Estimates, from a fitted model

Columns: ML-estimated band-gap energy [eV]; ML-estimated Debye θ [K]; ML-estimated volume per atom [Å³ per atom]; ML-estimated Young modulus [GPa]
CoCs2Sb2Se5, 1.21 140 32.3 24.6
FeRb2Ge3Se8, 1.82 170 28.9 28.1
Ba5.9Ca0.1Tm2Ti4O17, 3.65 430 14.64 182
Sr2.96Eu0.04Al2S6, 3.72 290 24.2 60
LiMn0.96Fe0.04PO4, 4.96 560 10.74 113
Pb0.79Ag0.21Se, 0.39 160 27.2 55
Li3.82Ga1.18TeO6, 4.53 490 10.30 115
V4Ag1.6Na0.4O11, 1.92 360 12.82 71
BiFe2CaO6, 1.51 430 11.71 173
Fe0.17Hf0.02Zr0.98S2, 0.71 320 21.3 84
MnB2O4 [Fd-3m], 5.50 760 8.93 220
MoSe1.46S0.54, 1.64 270 19.41 88
Tl2SeI6O18, 3.53 190 16.27 36.5
Al4Sb3As, 1.58 310 27.2 82
Ta4LaO8, 0.59 420 12.65 231
K0.1Cs0.9BiSe2, 0.91 160 34.4 38.3
SrNa2GeSe4, 2.72 210 26.2 36.0
RbCeGeSe4, 2.08 170 30.5 31.0
Zn2V1.97Fe0.03O7, 2.39 380 12.76 80
KBaFe5Te2O13, 2.12 360 13.99 97
As2Ga4O11, 4.72 460 11.96 143
PrNaSe2, 2.76 240 27.3 58
In0.89Al0.11P, 1.63 310 24.8 87
CuBaSiO4, 2.80 370 14.47 96
CoBr1.9Cl0.1, 3.66 150 25.3 22.3
MnS4Bi2, 0.82 190 24.1 43.4
Al0.75In0.25As, 2.10 340 23.8 96
Bi2CeP2O7, 2.21 290 15.99 76
In2Y4Te2O7, 1.88 310 17.10 102
Cs1.9Rb0.1Hg3I8, 2.51 87 45.3 13.8
MnSb2Se0.03S3.97, 1.21 190 23.4 29.3
Gd0.32Bi0.68AlO3, 3.82 460 11.56 201